Estimates, from a fitted model

# ML-estimated band-gap energy [eV]; ML-estimated enthalpy of formation [eV/atom]
Si0.046Ge0.945Sn0.0085Al0.0005 | 0.71 -0.01
indium copper selenide In1.3Cu0.84Se2.16 | 1.03 -0.54
Er2MnSe4 | 2.08 -1.71
ScCa2PO6 | 5.12 -3.41
Cu2P0.4F0.6Se4 | 1.20 -0.31
K3DyP2S8 [C2/c] | 3.09 -1.25
H2O7Si2Zn2 | 5.35 -2.27
Rb2ZnSiS4 | 3.99 -1.29
RuSe0.196S1.764 | 1.28 -0.68
Na2TeWO6 | 3.94 -1.92
K3Sb2I9 | 2.00 -0.88
sodium dysprosium gold oxide NaDy2AuO5 | 2.71 -2.58
Sr3.98Ca0.02PtGe3O12 | 2.67 -2.42
Nd0.75V0.25B2HF10 [P21/m] | 4.69 -3.12
tin yttrium copper sulfide SnYCuS3 | 1.64 -1.22
rubidium cadmium gallium oxide RbCd4Ga5O12 | 2.85 -1.89